compound	symmetry	functional	electron band mass [m_e]
Te16H13IN2O2	P-1	ML-r²SCAN+rVV10	0.67
Ba2SiS4	Pnma	ML-r²SCAN	0.84
LaCeCd2P2O2	P4mm	ML-r²SCAN	2.03
C5H11Cl2O3V	P-1	ML-r²SCAN+rVV10	21.8
LiBaPaS4	Imma	ML-r²SCAN+rVV10	7.3
BaAl3P5S10	C2/m	ML-r²SCAN+rVV10	1.23
AgZn2InS4	I-42m	ML-r²SCAN	0.185
Ge5H4CuO4	C2/m	ML-r²SCAN+rVV10	3.8
C9H13ClO4	P21	ML-r²SCAN+rVV10	7.6
CoSF	P42/m	ML-r²SCAN+U	1.80
RbSrScBr6	P-1	ML-r²SCAN+rVV10	14.2
C14H17NO3S	P21	ML-r²SCAN+rVV10	6.7